Q: What does ML-HSE06 hybrid DFT give for the (010) surface of Al2S3 (space group Cc) (from the bulk band edges)?
A: The valence band maximum below the vacuum level is 6.9 eV.

Q: What does ML-r2SCAN meta-GGA give for Y9ScRh2O18 (space group No. 36)?
A: The κL (avg., isotopically pure, 300 K, r2SCAN-BTE) is 5 W m⁻¹ K⁻¹.

Task: estimate the ML-HSEsol result for Mg5Cr4CdSeS11 (space group P2/m).
Answer: heat of formation -1.3 eV/atom

Q: What does ML-r2SCAN meta-GGA give for TaW3C6 (space group P63/mcm)?
A: The K0 is 353 GPa.